Estimated by a model fitted to DFT

{"compound": "β-Si3N4", "system": "Cd on Si's site next to Sn on Si's site", "method": "estimated HSE06", "remark": "shallow levels aren't counted", "transition level above valence band (-1/-2) [eV]": 1.78}
{"compound": "orthorhombic Si2N2O", "system": "Hf_Si substitutional defect in the first coordination shell of a vacancy on the Si sublattice", "method": "ML-HSE06", "remark": "shallow levels aren't counted", "thermodynamic 0/-1 level above the valence band [eV]": 2.44}
{"compound": "monoclinic HfO2", "system": "nearest-neighbor pair of sodium substituting for hafnium and bromine on the oxygen site", "method": "surrogate HSE06", "pair binding energy at total charge +2 [eV]": 2.37}
{"compound": "tungstenite (WS2)", "space_group": "P63/mmc", "system": "1NN complex of Zr on the W sublattice with Li occupying one W site", "method": "surrogate HSE06", "stabilization energy of the pair in Li_W(0) + Zr_W(-1) → Li_W–Zr_W(-1) [eV]": 1.05}